Estimated by a model fitted to DFT

Crystal  Space group  System  Functional  Remark  Result
wurtzite AlN  P63mc  O at a site normally held by N next to O occupying one N site  ML-HSE06  shallow levels aren't counted  ε(+2/0) − E_V 4.26 eV
Hf0.5Zr0.5O2 in hafnia's polar orthorhombic form, with Hf and Zr in alternate (001) planes  -  substitutional Li on the Zr sublattice paired with N replacing an O atom  surrogate HSE06  shallow levels aren't counted  -2/-4 charge-state transition energy above the VBM 2.83 eV
4H-silicon carbide  -  vanadium-for-C substitution neighboring a B-for-C substitution  ML-predicted HSE06  shallow levels aren't counted  (0/-1) thermodynamic transition level below the conduction band edge 0.76 eV
WS2  P63/mmc  interstitial Te diffusion, bulk 2H, charge 0  ML-estimated HSE06  -  long-range migration barrier 1.07 eV